Task: estimate the ML-r²SCAN result for Zr2Nb3Sn3F4 (space group P4/mmm).
Answer: bulk modulus 114 GPa

Task: estimate the ML-r²SCAN result for Nb4Ni3 (space group P6/mmm).
Answer: bulk modulus 207 GPa

Task: estimate the ML-r²SCAN result for Mg₃AgAu₅ (space group P6₃/mcm).
Answer: bulk modulus 104 GPa

Task: estimate the ML-r²SCAN result for ScPt6Al (space group P4/mmm).
Answer: bulk modulus 232 GPa